# A fitted model's guesses for possibly hypothetical materials

ML-r2SCAN predicts that YScTiAg4SnS8 [C2/c] has an electron effective mass of 1.6 electron masses.
ML-r2SCAN+rVV10 gives Fm-3m PbS(100) on P-3m1 Nd2O3(0001) (remark: this method failed a lab check) a work of separation of 0.6 J/m².